Surrogate-model predictions

## monoclinic ZrO2 (space group P21/c), C_O–O_i center
ML-predicted HSE results
remark: shallow levels aren't counted
transition level (2−/4−) above E_v: 3.9 eV

## hexagonal La2O3 (space group P-3m1), interstitial Cl next to interstitial Li
surrogate HSE results
remark: shallow levels aren't counted
double donor level (2+/1+) above E_v: 2.43 eV

## cubic In2O3 (space group Ia-3), migration of the Se interstitial, bixbyite, 2+ charge state
ML-r²SCAN results
migration barrier: 1.29 eV

## rutile TiO2, Ca_Ti–Fe_i center
ML-HSE results
remark: shallow levels aren't counted
triple donor level (3+/2+) above E_v: 0.39 eV

## zinc-blende SiGe, V_Ge–Cu_i center, an ordered alloy
ML-estimated HSE results
pairing energy (Fermi energy at the valence band edge, energy released on pairing): 1.28 eV

## 2H-AlN, Ag_Al–Sn_Al center
ML-estimated HSE results
pairing energy (neutral defects, energy released on pairing): 4.16 eV

## theta-Al2O3, Cl_i–Fe_i center
ML-predicted HSE results
remark: shallow levels aren't counted
double donor level (2+/1+) above E_v: 1.99 eV

## Si3N4 (space group P63/m), Ti migration by the interstitial mechanism, β-phase, charge +1
ML-estimated r²SCAN results
migration barrier: 0.89 eV

## cubic ZnSe (space group F-43m), migration of the C interstitial, zinc-blende, 2+ charge state
ML-HSE results
migration barrier: 1.02 eV

## 2H-MoS2 (space group P63/mmc), C_S–Mg_Mo center
surrogate HSE results
remark: shallow levels aren't counted
acceptor level (0/1−) below E_c: 0.77 eV

## β-Ga2O3, Mg_Ga–Sr_Ga center
ML-HSE results
pairing energy (Fermi level at the host's own trapped hole's level, energy released on pairing): 0.61 eV

## alpha-quartz SiO2 (space group P3221), F in an interstitial position next to vanadium in an interstitial position
estimated HSE results
remark: shallow levels aren't counted
donor level (1+/0) above E_v: 4.48 eV

## wurtzite GaN, F_N–N_i center
surrogate HSE results
remark: shallow levels aren't counted
double donor level (2+/1+) above E_v: 0.32 eV

## sinoite (Si2N2O), Ti_Si–V_N center
estimated HSE results
pairing energy (Fermi energy at the valence band edge, energy released on pairing): 0.53 eV

## 4H-SiC (space group P63mc), interstitial N next to interstitial Na
surrogate HSE results
remark: shallow levels aren't counted
double donor level (2+/1+) below E_c: 2.69 eV

## cubic MgO (space group Fm-3m), migration of the Cr interstitial, rock-salt, neutral charge state
ML-r²SCAN results
migration barrier: 0.48 eV

## HfO2 (space group Pca21), Mg on Hf's site next to Mo on Hf's site
surrogate HSE results
pairing energy (Mg_Hf²⁻ + Mo_Hf²⁻ ⇌ (Mg_Hf-Mo_Hf)⁴⁻, energy released on pairing): -0.47 eV

## fluorite CeO₂, pair made of copper at the cerium position and tin at the cerium position
ML-HSE results
remark: shallow levels aren't counted
triple acceptor level (2−/3−) above E_v: 1.98 eV

## rhombohedral perovskite LaAlO3, Ga_O–Zn_Al center
surrogate HSE results
pairing energy (Ga_O⁰ + Zn_Al¹⁻ ⇌ (Ga_O-Zn_Al)¹⁻, energy released on pairing): 0.45 eV

## diamond cubic Si, Cu in an interstitial position next to vanadium in an interstitial position
ML-HSE results
pairing energy (Cu_i⁰ + vanadium_i⁰ ⇌ (Cu_i-vanadium_i)⁰, energy released on pairing): 0.93 eV

## C (space group Fd-3m), Al on C's site next to interstitial Fe
surrogate HSE results
pairing energy (Al_C¹⁻ + Fe_i⁰ ⇌ (Al_C-Fe_i)¹⁻, energy released on pairing): 0.76 eV

## BN (space group F-43m), Y migration by the vacancy mechanism, zinc-blende, on B's site, paired with a vacancy of B, charge -3
estimated HSE results
migration barrier: 3.72 eV

## hexagonal ZnO (space group P63mc), diffusion of the Mo_Zn-V_Zn complex, wurtzite, 1- charge state
estimated r²SCAN results
migration barrier: 1.45 eV

## tetragonal GeO2 (space group P42/mnm), migration of the As interstitial, rutile, 3+ charge state
ML-r²SCAN results
migration barrier: 2.12 eV

## 2H-WSe2, B_W–S_Se center
ML-HSE results
remark: shallow levels aren't counted
acceptor level (0/1−) above E_v: 0.22 eV

## rutile SnO2 (space group P42/mnm), Al_Sn–Mg_Sn center
ML-estimated HSE results
pairing energy (neutral defects, energy released on pairing): 1.01 eV

## cubic Cu2O (space group Pn-3m), Cl_O–Ta_Cu center
surrogate HSE results
pairing energy (Fermi energy at mid-gap, energy released on pairing): 0.85 eV